crystal, symmetry, functional, modulus of rigidity [GPa]
CrTa3CN3, P3m1, ML-r2SCAN meta-GGA, 198
In2Ga2Te3S3, C2/m, ML-r2SCAN+rVV10, 15.2